Note: every value here is a machine-learned estimate of the named method's result; none was calculated or measured. Some random noise has been added.

For the (In(Si) + Ti(Si)) complex in diamond cubic silicon, the surrogate HSE06 binding energy (positive if they attract) (between neutral defects) is 0.1 eV.
If surrogate HSE06 is used for Co on Si's site next to Ga on Si's site in zinc-blende SiGe (F-43m, an ordered alloy), the resulting binding energy (positive if they attract) (between neutral defects) is about 0.4 eV.
Going by surrogate HSE06, the neutral-interstitial binding energy for the B2V cluster in diamond cubic Si (Fd-3m) with cobalt at an interstitial site attached should be about 3.25 eV.
In the surrogate HSE06 description of a substitutional nitrogen dopant complexed with a substitutional ruthenium dopant in Ge, the binding energy (positive if they attract) (between neutral defects) is 1.4 eV.
[surrogate HSE06] The binding energy of the added interstitial for one niobium atom in an interstitial position bound to a cluster of two Ga substituted next to a vacancy in diamond-cubic Ge (Fd-3m) (remark: all defects neutral) is 3.0 eV.
Surrogate HSE06 puts the binding energy Eb for neutral pair from neutral constituents (isolated defects minus complex) for the (Mg_Si + N_i) complex in Si at 2.0 eV.
Entry for the (Re_Ge + Hf_Si) complex in zinc blende Si0.5Ge0.5 (F-43m, cubic, an ordered alloy): surrogate HSE06 binding energy (neutral pair from neutral constituents, energy cost of separating the pair) = 1.4 eV.
The table lists the surrogate HSE06 attachment energy (one extra neutral interstitial joining a neutral cluster, positive if bound) for the defect in germanium made by adding the Ta_i defect to the SiV cluster as about 3.8 eV.
The surrogate HSE06 result for the binding energy (positive if they attract) (between neutral defects) of the Na-Pd pair (Na_i–Pd_Ge) in zinc blende Si0.5Ge0.5 (F-43m, alloy with ordered site occupancy) is 1.32 eV.
Modelling a vacancy whose nearest neighbours include two P and two Ga in diamond-cubic Ge (Fd-3m) with surrogate HSE06, one finds that the total binding energy (fully separated minus clustered, neutral charge states throughout) is 3.38 eV.
For the W–Au complex (W(Ge)–Au(i)) in zinc blende SiGe (compositionally ordered alloy), the surrogate HSE06 binding energy (positive if they attract) (between neutral defects) is 1.30 eV.
For a vacancy whose nearest neighbours include three B and one Bi in diamond-cubic germanium (Fd-3m) (remark: all defects neutral), surrogate HSE06 gives the total binding energy as 2.0 eV.
In the surrogate HSE06 description of a vacancy whose nearest neighbours include one Si and three Mg in α-germanium (remark: all defects neutral), the cumulative binding energy is 3.2 eV.
The table lists the surrogate HSE06 attachment energy (one extra neutral interstitial joining a neutral cluster, positive if bound) for the vacancy-centred NV cluster in Ge after capturing tantalum at an interstitial site as 4.7 eV.
The surrogate HSE06 number for the binding energy (positive if they attract) (between neutral defects) of a pair made of a zinc dopant on a silicon site and a palladium dopant on a germanium site in zinc-blende Si0.5Ge0.5 (an ordered alloy) is 1.0 eV.
The short answer is that the surrogate HSE06 association energy (neutral defects, positive = bound) for Bi on Si's site next to interstitial Sc in zinc-blende SiGe (F-43m, an ordered alloy) is 0.34 eV.
The table lists the surrogate HSE06 binding energy of the complex for neutral pair from neutral constituents (positive if bound) for the Cl(Si)-H(i) complex in Si as about 2.3 eV.
What does surrogate HSE06 give for the complex binding energy (> 0 is attractive) for neutral defects of platinum at a substitutional site next to niobium at a substitutional site (Pt_Si–Nb_Si) in Si-I? 2.1 eV.
